To the reader: each result here is what a machine-learned model estimates the named functional would give, not a calculation or measurement. Some random noise has been added.

The estimated r²SCAN prediction for the segregation energy (energy change on moving the dopant from inside the semiconductor to its most stable interface site) of the tantalum interstitial at the buried interface of a-Sc₀.₉Al₀.₁O₁.₅-covered Si(001) (remark: an idealized interface; a learned potential made the glass) is -0.2 eV.
The short answer is that the estimated r²SCAN interfacial dopant segregation energy for the Bi (arsenic type)/Si(111) interface with the B_Si substitutional defect (remark: an idealized interface) is -0.1 eV.
[estimated HSE] The association energy (positive means attraction) for neutral defects for Re on Si's site next to Sb on Si's site in diamond cubic Si (Fd-3m) is 1.29 eV.
For a defect pair of gold replacing silicon and an interstitial vanadium atom in zincblende GeSi (an ordered alloy), the estimated HSE binding energy of the complex for neutral pair from neutral constituents (> 0 is attractive) is 1.7 eV.
The estimated HSE value of the binding energy (neutral defects, positive if bound) for a Sc_Si-F_i pair in zinc-blende SiGe (an ordered alloy) is about 1.64 eV.
If estimated HSE is used for substitutional germanium on the scandium site neighboring substitutional tantalum on the scandium site (Ge_{Sc}–Ta_{Sc}) in cubic O3Sc2, the resulting E_bind (neutral pair from neutral constituents, isolated defects minus complex) is -0.1 eV.
For the segregation energy (negative when the best interface site is more stable than a site inside the semiconductor) of silver at an interstitial site at the buried interface of TiGe₂-covered Ge(111) (remark: an idealized interface), estimated r²SCAN yields about -1.37 eV.
Note that the estimated HSE binding energy (positive if they attract) (between neutral defects) for Se on Ge's site next to interstitial Hf in zinc-blende SiGe (F-43m, an ordered alloy) is about 1.25 eV.
Result for the carbon adatom and the Mo vacancy side by side in monolayer MoS₂, estimated HSE level, neutral-state binding energy: 2.3 eV.
Estimated r²SCAN predicts the dopant segregation energy (best interface site relative to the semiconductor interior, negative if the interface is preferred) for silicon at a site normally held by Ge located at the Ge(001)/HfRh (relaxed from COD 1522742) boundary (remark: an idealized interface) to be -0.47 eV.
